Neither calculated nor measured, every value below is a machine-learned model's estimate of what the named method would find. Some random noise has been added.

The ML-estimated r2SCAN meta-GGA functional places the interfacial segregation energy for Mn at an interstitial site at the plane of contact between Lu3Si5 and Si (111) (remark: an idealized interface) at -1.3 eV.
This section concerns the Cr_i defect at the NbGe2 (CrSi2 type)/Si (110) interface (remark: an idealized interface), whose solute segregation energy (energy with the dopant at its preferred interface site less that with it in the semiconductor) in ML-estimated r2SCAN meta-GGA is -2.0 eV.
The interface segregation energy that ML-estimated r2SCAN meta-GGA assigns to substitutional Mg located at the Ge (001)/Y boundary (remark: an idealized interface) is -1.6 eV.
The value we adopt for the ML-estimated r2SCAN meta-GGA dopant segregation energy (positive if the dopant prefers the semiconductor interior to every interface site) of the IrGa/SiGe (110) interface with Se substituting for Si (remark: an idealized interface) is about -1.8 eV.
In the case of a substitutional Te atom at the plane of contact between GdSi2 and Ge (111) (remark: an idealized interface), the dopant segregation energy from ML-estimated r2SCAN meta-GGA is -3.10 eV.
System: Mo (bcc) on Ge (110) with Sn at a site normally held by Ge at the interface (remark: an idealized interface); functional: ML-estimated r2SCAN meta-GGA; segregation energy (negative when the best interface site is more stable than a site inside the semiconductor): about -0.4 eV.
For reference, the ML-estimated r2SCAN meta-GGA interfacial dopant segregation energy for an interstitial H atom at the junction of ZrVSi and Si (001) (remark: an idealized interface) is about -1.41 eV.
Next is Ge occupying one Si site at the interface between ScNiGa2 (relaxed from COD 1522446) and Si (001) (remark: an idealized interface), where ML-estimated r2SCAN meta-GGA puts the segregation energy (negative when the best interface site is more stable than a site inside the semiconductor) at 0.2 eV.
We report the ML-estimated r2SCAN meta-GGA bulk-to-interface segregation energy for As substituting for Si sitting between the NiP (relaxed from COD 1537574) film and the Si (110) surface (remark: an idealized interface) as about -0.9 eV.
Method: ML-estimated r2SCAN meta-GGA; property: energy of segregation (dopant at the optimal interface site minus dopant in the semiconductor); structure: the YGe/SiGe (110) heterointerface hosting one N atom in an interstitial position (remark: an idealized interface); value: -2.6 eV.
The ML-estimated r2SCAN meta-GGA value of the interface segregation energy (lowest-energy interface site minus semiconductor bulk site) for an interface between La and Ge (111) containing Ga on the Ge sublattice (remark: an idealized interface) is -1.32 eV.
